Estimates only: a machine-learned model predicted what each named method would give, and no value below is a calculation or measurement. Some random noise has been added.

In this work, the pairing energy (isolated neutral defects minus neutral pair, positive if bound) for a pair of adjacent defects in SiGe comprising a single Sb atom replacing Ge and an interstitial Ag atom at the ML-predicted HSE06 level is 0.1 eV.
Using ML-predicted HSE06, we find that the neutral binding energy (referenced to the two isolated neutral defects, positive if pairing is favoured) for a single Fe interstitial paired with Si substituting for Te at nearest-neighbour distance in zinc-blende CdTe is 2.5 eV.
At the ML-predicted r2SCAN+rVV10 level, the impurity-modified work of separation for the interface between In(101) and rock salt-type ZrC(001) containing an amount of N equivalent to 0.50 ML (remark: this method has passed no lab check, and failed one on pairs that react) is 1.13 J/m2.
As for an extra vanadium atom between lattice sites at an interface site in the PdGa/Si(110) stack (remark: an idealized interface), the bulk-to-interface transfer energy (dopant energy at the best interface site minus that in the semiconductor) with ML-predicted r2SCAN comes out at -1.91 eV.
Note on interstitial S placed at the Hf5Ge3-on-Si(111) interface (remark: an idealized interface): dopant segregation energy with ML-predicted r2SCAN is about -3.3 eV.
The segregation energy (minimum dopant energy over interface sites minus its energy within the semiconductor) for one N atom in place of a host Si atom at an interface site in the amorphous Nb0.9Ti0.1O2.45/SiGe(001) stack (remark: an idealized interface; a learned potential made the glass), according to ML-predicted r2SCAN, is -2.6 eV.
Applied to SiGe, ordered as zinc blende (the real alloy is random) containing an interstitial N atom and Co on the Ge sublattice as nearest neighbours, ML-predicted HSE06 gives the neutral binding energy (referenced to the two isolated neutral defects, positive if pairing is favoured) as 1.5 eV.
In the ML-predicted r2SCAN description of Ti at an interstitial site at the junction of ScGe (CrB type) and Si(110) (remark: an idealized interface), the interfacial segregation energy (energy at the preferred interface site, taking the semiconductor interior as zero) is -2.1 eV.
For reference, the ML-predicted r2SCAN+rVV10 work of separation (relaxed separated slabs minus the joined interface, per unit area, with the impurity on its preferred side) for Sc(0001) deposited over 8.2 atoms/nm² of F on B-ended aluminium diboride-type ZrB2(0001) (remark: this method has passed no lab check, and failed one on pairs that react) is about 6.26 J/m².
Property: relaxed separation work; system: a layer of Pd(001) on a substrate of rhombohedral oxyfluoride-type YOF(0001) with 4.0 atoms of Al per square nanometre sandwiched between them (remark: not checked against measurements); ML-predicted r2SCAN value: 0.5 J/m2.
The entry for the ZrSi2 (C49)/Si(110) interface with a single Pt interstitial (remark: an idealized interface) records the ML-predicted r2SCAN interfacial segregation energy (energy at the preferred interface site, taking the semiconductor interior as zero) as -2.3 eV.
Here the relaxed work of separation for In(101)/CrB-type NbB(010) with P at 1/4 monolayer coverage between film and substrate (remark: not checked against measurements) is given by ML-predicted r2SCAN as 1.6 J/m2.
Based on ML-predicted HSE06, the neutral binding energy (referenced to the two isolated neutral defects, positive if pairing is favoured) for the O_i defect directly beside La occupying one Ge site in germanium is estimated at 1.5 eV.
System: an interface between ZrSi and Si(110) containing the Hf interstitial (remark: an idealized interface); functional: ML-predicted r2SCAN; segregation energy (final minus initial energy as the dopant leaves the semiconductor interior for the best interface site): -2.0 eV.
For germanium containing an extra vanadium atom between lattice sites attached to a monovacancy with four In substituted in its first shell, ML-predicted HSE06 gives the trap binding energy (last interstitial only, all species neutral, positive if trapped) as about 1.9 eV.
